Rough figures, taken from calculations and perturbed at random.

For a system consisting of a Ge atom occupying a Si lattice site next to a C atom occupying a Si lattice site (Ge_Si–C_Si) in beta-silicon nitride, the approximate PBE0 binding energy ((C_Si-Ge_Si)^{-1} from C_Si^{-1} + Ge_Si^{0}, isolated defects minus complex) is about 0.66 eV.
The predicted binding energy ((Ge_Y-Ge_Y)^{0} from Ge_Y^{-1} + Ge_Y^{+1}, isolated defects minus complex) for a Ge atom occupying an Y lattice site next to a Ge atom occupying an Y lattice site (Ge_Y–Ge_Y) in bixbyite yttria, using approximate HSE06, is 1.28 eV.
Modelling Zr migration by the vacancy mechanism in NiSi (Pnma, orthorhombic, on Ni's site, paired with a vacancy of Ni) with approximate r²SCAN, one finds that the 3D migration energy Em (upper bound) is about 3.49 eV.
Evaluating the impurity segregation energy from the bulk for B substituting for Si in plane 2 (site 1, 4 Si neighbors) at the a-Zr0.50Si0.50/Si interface, sample 3 with approximate HSE06+SOC gives -0.97 eV.
According to approximate HSE06+SOC, the band offset CBM(AlAs0.5Sb0.5) − CBM(In0.375Al0.625As) for an InAlAs (In fraction 0.375)/AlAsSb (Sb fraction 0.5) heterostructure (substrate: InP(110)) equals 0.25 eV.
Note on an Y atom occupying a Zr lattice site next to a W atom occupying a Hf lattice site (Y_Zr–W_Hf) in HZO (Pc, atomically ordered alloy): transition level ε(−2/−3) measured from the VBM with approximate HSE06 is 4.78 eV.
For O diffusing interstitially in silicon nitride (P6_3/m, β-phase, q = -2), we find the approximate r²SCAN ΔEm ([0 0 1] direction) to be 0.6 eV.
[approximate r²SCAN] The E_seg (relative to bulk In0.5Al0.5P) for Se substituting for P at the In0.5Al0.5P/In0.5Ga0.5P(001) heterointerface (sheet concentration of 1.55×10¹⁴ atoms/cm²) is about -0.04 eV.
The approximate r²SCAN functional places the ΔE_seg per defect for a Σ11(113) grain boundary in Cu with O for its tight atom, in a 2-fold cell at 0.16 eV.
The approximate HSE06+SOC data give the band offset CBM(In0.8125Ga0.1875P0.6875Sb0.3125) − CBM(In0.5625Al0.4375As0.875Sb0.125) for an In0.5625Al0.4375As0.875Sb0.125/In0.8125Ga0.1875P0.6875Sb0.3125 heterostructure (substrate: GaSb(001)) as -0.2 eV.
The 3D migration energy Em (upper bound) obtained with approximate r²SCAN for H diffusing interstitially in LAO (R-3c, rhombohedral, q = -1) is about 1.0 eV.
Modelling interstitial H next to a N atom occupying an O lattice site (H_i–N_O) in baddeleyite (zirconium dioxide) with approximate r²SCAN, one finds that the metastable transition level ε(+1/0) measured from the VBM is 1.36 eV.
In the approximate r2SCAN (VASP, relaxed, force limit: 0.01) description of the Se impurity occupying Si site 3 in layer 3 of an amorphous Ti0.50(Si,Ge)0.50 contact to Si0.5Ge0.5 (1 Ge and 3 Si neighbors, wide sample 3), the ΔΦBn is about -0.45 eV.
Based on approximate r2SCAN+rVV10 with HSE06 band edges, the band offset VBM(InP) − VBM(Rb2Te) for an InP (110) [F-43m]/Rb2Te (110) [Fm-3m] heterostructure is estimated at 0.07 eV.
Method: approximate HSE06; property: binding energy (neutral defects, isolated defects minus complex); structure: a P atom occupying a Si lattice site next to a Ge atom occupying a Si lattice site (P_Si–Ge_Si) in 4H-silicon carbide (P6_3mc); value: -0.3 eV.
